Surrogate-model predictions

formula & symmetry & system & functional & result \\
\hline
wurtzite GaN & P63mc & Mn on Ga's site next to interstitial C & surrogate HSE06 hybrid DFT & E$_{bind}$ (isolated defects minus complex) for Fermi level at the conduction band minimum 0.72 eV \\
ZnTe & F-43m & Mg on Zn's site next to Sc on Zn's site & surrogate HSE06 hybrid DFT & E$_{bind}$ (isolated defects minus complex) for (Mg$_{\mathrm{Zn}}$-Sc$_{\mathrm{Zn}}$) (q = -1) formed from Mg$_{\mathrm{Zn}}$ (q = 0) + Sc$_{\mathrm{Zn}}$ (q = -1) 0.06 eV \\
ordered Hf$_{0.5}$Zr$_{0.5}$O$_{2}$ & Pc, monoclinic & complex of hafnium-site boron and the oxygen self-interstitial (B$_{\mathrm{Hf}}$–O$_{\mathrm{i}}$), chemically ordered alloy & ML-HSE06 hybrid DFT & E$_{bind}$ (isolated defects minus complex) for (B$_{\mathrm{Hf}}$-O$_{\mathrm{i}}$) (q = -3) formed from B$_{\mathrm{Hf}}$ (q = -1) + O$_{\mathrm{i}}$ (q = -2) 0.6 eV \\
sphalerite (ZnS) & - & complex of zinc-site silver and an interstitial iron atom (Ag$_{\mathrm{Zn}}$–Fe$_{\mathrm{i}}$) & ML-predicted HSE06 hybrid DFT & E$_{bind}$ (isolated defects minus complex) for (Ag$_{\mathrm{Zn}}$-Fe$_{\mathrm{i}}$) (q = +1) formed from Ag$_{\mathrm{Zn}}$ (q = -1) + Fe$_{\mathrm{i}}$ (q = +2) 1.24 eV \\
4H-SiC & - & complex of carbon-site zinc and an interstitial nickel atom (Zn$_{\mathrm{C}}$–Ni$_{\mathrm{i}}$) & ML-HSE06 hybrid DFT & E$_{bind}$ (isolated defects minus complex) for (Zn$_{\mathrm{C}}$-Ni$_{\mathrm{i}}$) (q = -2) formed from Zn$_{\mathrm{C}}$ (q = -2) + Ni$_{\mathrm{i}}$ (q = 0) 0.66 eV \\
Si & - & complex of an interstitial iron atom and the silicon self-interstitial (Fe$_{\mathrm{i}}$–Si$_{\mathrm{i}}$) & estimated HSE06 hybrid DFT & E$_{bind}$ (isolated defects minus complex) for neutral defects 1.55 eV \\
Si$_{2}$N$_{2}$O & Cmc2$_{1}$, orthorhombic & complex of oxygen-site phosphorus and an interstitial copper atom (P$_{\mathrm{O}}$–Cu$_{\mathrm{i}}$) & estimated HSE06 hybrid DFT & E$_{bind}$ (isolated defects minus complex) for (P$_{\mathrm{O}}$-Cu$_{\mathrm{i}}$) (q = +3) formed from P$_{\mathrm{O}}$ (q = +1) + Cu$_{\mathrm{i}}$ (q = +2) -0.45 eV \\
AlN & - & complex of aluminum-site tin and aluminum-site zirconium (Sn$_{\mathrm{Al}}$–Zr$_{\mathrm{Al}}$) & ML-predicted HSE06 hybrid DFT & E$_{bind}$ (isolated defects minus complex) for (Sn$_{\mathrm{Al}}$-Zr$_{\mathrm{Al}}$) (q = +2) formed from Sn$_{\mathrm{Al}}$ (q = +1) + Zr$_{\mathrm{Al}}$ (q = +1) -0.55 eV \\
monoclinic HfO$_{2}$ & P2$_{1}$/c, monoclinic & complex of hafnium-site tantalum and an interstitial copper atom (Ta$_{\mathrm{Hf}}$–Cu$_{\mathrm{i}}$) & estimated HSE06 hybrid DFT & E$_{bind}$ (isolated defects minus complex) for (Ta$_{\mathrm{Hf}}$-Cu$_{\mathrm{i}}$) (q = -1) formed from Ta$_{\mathrm{Hf}}$ (q = 0) + Cu$_{\mathrm{i}}$ (q = -1) 0.52 eV \\
rutile SnO$_{2}$ & - & complex of tin-site zinc and an interstitial copper atom (Zn$_{\mathrm{Sn}}$–Cu$_{\mathrm{i}}$) & ML-HSE06 hybrid DFT & E$_{bind}$ (isolated defects minus complex) for Fermi level at the valence band maximum 1.02 eV \\
tetragonal SrTiO$_{3}$ & - & complex of strontium-site gallium and strontium-site lutetium (Ga$_{\mathrm{Sr}}$–Lu$_{\mathrm{Sr}}$) & ML-HSE06 hybrid DFT & E$_{bind}$ (isolated defects minus complex) for neutral defects 0.2 eV \\
monoclinic ZrO$_{2}$ & P2$_{1}$/c, monoclinic & complex of oxygen-site nitrogen and an interstitial nickel atom (N$_{\mathrm{O}}$–Ni$_{\mathrm{i}}$) & ML-predicted HSE06 hybrid DFT & E$_{bind}$ (isolated defects minus complex) for Fermi level in the middle of the gap 0.75 eV \\
wurtzite BeO & P63mc & N on O's site next to interstitial H & surrogate HSE06 hybrid DFT & E$_{bind}$ (isolated defects minus complex) for neutral defects 6.54 eV \\
α-quartz SiO$_{2}$ & P3$_{2}$21, trigonal & complex of oxygen-site carbon and silicon-site strontium (C$_{\mathrm{O}}$–Sr$_{\mathrm{Si}}$) & ML-HSE06 hybrid DFT & E$_{bind}$ (isolated defects minus complex) for Fermi level at the conduction band minimum -2.41 eV \\
2H-MoS$_{2}$ & - & complex of sulfur-site chlorine and sulfur-site fluorine (Cl$_{\mathrm{S}}$–F$_{\mathrm{S}}$) & surrogate HSE06 hybrid DFT & E$_{bind}$ (isolated defects minus complex) for neutral defects 0.49 eV \\
InGaZnO$_{4}$ & P2/m, monoclinic & complex of oxygen-site fluorine and indium-site strontium (F$_{\mathrm{O}}$–Sr$_{\mathrm{In}}$), chemically ordered alloy & ML-predicted HSE06 hybrid DFT & E$_{bind}$ (isolated defects minus complex) for (F$_{\mathrm{O}}$-Sr$_{\mathrm{In}}$) (q = +1) formed from F$_{\mathrm{O}}$ (q = +1) + Sr$_{\mathrm{In}}$ (q = 0) 0.38 eV \\
α-quartz GeO$_{2}$ & P3$_{1}$21, trigonal & complex of germanium-site silver and germanium-site beryllium (Ag$_{\mathrm{Ge}}$–Be$_{\mathrm{Ge}}$) & estimated HSE06 hybrid DFT & E$_{bind}$ (isolated defects minus complex) for Fermi level in the middle of the gap 1.5 eV \\
bixbyite In$_{2}$O$_{3}$ & - & complex of indium-site gallium and an interstitial potassium atom (Ga$_{\mathrm{In}}$–K$_{\mathrm{i}}$) & estimated HSE06 hybrid DFT & E$_{bind}$ (isolated defects minus complex) for Fermi level in the middle of the gap 0.26 eV \\
hafnon (HfSiO$_{4}$) & - & complex of a silicon-on-hafnium antisite and hafnium-site zinc (Si$_{\mathrm{Hf}}$–Zn$_{\mathrm{Hf}}$) & ML-predicted HSE06 hybrid DFT & E$_{bind}$ (isolated defects minus complex) for (Si$_{\mathrm{Hf}}$-Zn$_{\mathrm{Hf}}$) (q = 0) formed from Si$_{\mathrm{Hf}}$ (q = 0) + Zn$_{\mathrm{Hf}}$ (q = 0) 0.91 eV \\
θ-Al$_{2}$O$_{3}$ & - & complex of aluminum-site gallium and an interstitial copper atom (Ga$_{\mathrm{Al}}$–Cu$_{\mathrm{i}}$) & ML-predicted HSE06 hybrid DFT & E$_{bind}$ (isolated defects minus complex) for neutral defects 0.32 eV \\
GaAs & - & complex of a gallium-on-arsenic antisite and an interstitial chlorine atom (Ga$_{\mathrm{As}}$–Cl$_{\mathrm{i}}$) & ML-estimated HSE06 hybrid DFT & E$_{bind}$ (isolated defects minus complex) for (Ga$_{\mathrm{As}}$-Cl$_{\mathrm{i}}$) (q = 0) formed from Ga$_{\mathrm{As}}$ (q = -1) + Cl$_{\mathrm{i}}$ (q = +1) 1.27 eV \\
c-BN & - & complex of a vacant boron site and an interstitial manganese atom (Va$_{\mathrm{B}}$–Mn$_{\mathrm{i}}$) & ML-predicted HSE06 hybrid DFT & E$_{bind}$ (isolated defects minus complex) for (Va$_{\mathrm{B}}$-Mn$_{\mathrm{i}}$) (q = +2) formed from Va$_{\mathrm{B}}$ (q = 0) + Mn$_{\mathrm{i}}$ (q = +2) 5.07 eV \\
beta-Si$_{3}$N$_{4}$ & - & complex of silicon-site titanium and an interstitial carbon atom (Ti$_{\mathrm{Si}}$–C$_{\mathrm{i}}$) & estimated HSE06 hybrid DFT & E$_{bind}$ (isolated defects minus complex) for Fermi level in the middle of the gap 0.83 eV \\
rhombohedral LaAlO$_{3}$ & - & complex of lanthanum-site lutetium and an oxygen-on-lanthanum antisite (Lu$_{\mathrm{La}}$–O$_{\mathrm{La}}$) & surrogate HSE06 hybrid DFT & E$_{bind}$ (isolated defects minus complex) for neutral defects 0.28 eV \\
InP & - & complex of indium-site tin and indium-site yttrium (Sn$_{\mathrm{In}}$–Y$_{\mathrm{In}}$) & ML-predicted HSE06 hybrid DFT & E$_{bind}$ (isolated defects minus complex) for Fermi level at the valence band maximum 0 eV \\
zinc-blende GaSb & F-43m & Mg on Ga's site next to interstitial O & surrogate HSE06 hybrid DFT & E$_{bind}$ (isolated defects minus complex) for neutral defects 0.27 eV \\
β-Ga$_{2}$O$_{3}$ & - & complex of oxygen-site carbon and oxygen-site selenium (C$_{\mathrm{O}}$–Se$_{\mathrm{O}}$) & ML-predicted HSE06 hybrid DFT & E$_{bind}$ (isolated defects minus complex) for Fermi level in the middle of the gap 0.2 eV \\
alpha-CaF$_{2}$ & - & complex of the fluorine self-interstitial and an interstitial nitrogen atom (F$_{\mathrm{i}}$–N$_{\mathrm{i}}$) & ML-predicted HSE06 hybrid DFT & E$_{bind}$ (isolated defects minus complex) for (F$_{\mathrm{i}}$-N$_{\mathrm{i}}$) (q = -2) formed from F$_{\mathrm{i}}$ (q = -1) + N$_{\mathrm{i}}$ (q = -1) -0.33 eV \\
tetragonal SnO & - & complex of tin-site zirconium and an interstitial carbon atom (Zr$_{\mathrm{Sn}}$–C$_{\mathrm{i}}$) & ML-predicted HSE06 hybrid DFT & E$_{bind}$ (isolated defects minus complex) for (Zr$_{\mathrm{Sn}}$-C$_{\mathrm{i}}$) (q = 0) formed from Zr$_{\mathrm{Sn}}$ (q = 0) + C$_{\mathrm{i}}$ (q = 0) 0.4 eV \\
Ge & - & complex of a germanium vacancy and an interstitial chlorine atom (Va$_{\mathrm{Ge}}$–Cl$_{\mathrm{i}}$) & surrogate HSE06 hybrid DFT & E$_{bind}$ (isolated defects minus complex) for (Va$_{\mathrm{Ge}}$-Cl$_{\mathrm{i}}$) (q = -2) formed from Va$_{\mathrm{Ge}}$ (q = -3) + Cl$_{\mathrm{i}}$ (q = +1) 2.23 eV \\
zinc-blende GaP & F-43m & C on Ga's site next to Na on Ga's site & ML-HSE06 hybrid DFT & E$_{bind}$ (isolated defects minus complex) for (C$_{\mathrm{Ga}}$-Na$_{\mathrm{Ga}}$) (q = -2) formed from C$_{\mathrm{Ga}}$ (q = 0) + Na$_{\mathrm{Ga}}$ (q = -2) 0.67 eV \\
cubic Y$_{2}$O$_{3}$ & - & complex of an interstitial carbon atom and an interstitial iron atom (C$_{\mathrm{i}}$–Fe$_{\mathrm{i}}$) & ML-predicted HSE06 hybrid DFT & E$_{bind}$ (isolated defects minus complex) for neutral defects 1.38 eV \\